Estimates, from a fitted model

Columns: ML-estimated Young's modulus E [GPa]; ML-estimated volume modulus [GPa]; ML-estimated total thermal conductivity [W/m·K]; ML-estimated Debye temperature [K]; ML-estimated volume per atom V₀ [Å³ per atom]
Ti0.8Zr0.2B2: 555 240 94 1100 8.9
P6/mmm B2I: 73 39 19.7 280 18.3
KGa9Co2: 105 71 28.3 310 17.6
Pm-3m Al3RhO: 181 150 18.4 440 13.2
Fm-3m ScGe0.047C0.893: 221 150 8.9 670 13.1
P6/mmm Zr0.882Y0.018Fe6Sn6: 165 120 4.57 360 16.7
Zr2SbS: 151 120 13.6 330 21
MgZrCo2Sn2: 152 110 2.87 350 17.8